Surrogate-model predictions

Compound  Symmetry  Case  Method  Result
baddeleyite (ZrO2)  -  O self-interstitial complexed with Zr-site Na  estimated HSE06 hybrid DFT  binding energy (positive if they attract) (Na_Zr(-1) + O_i(+2) → Na_Zr–O_i(+1)) 1.73 eV
HfO2 (hafnium oxide)  #29  Hf-site K complexed with O-site F  ML-estimated HSE06 hybrid DFT  binding energy (positive if they attract) (Fermi level at the host's own trapped hole's level) 0.3 eV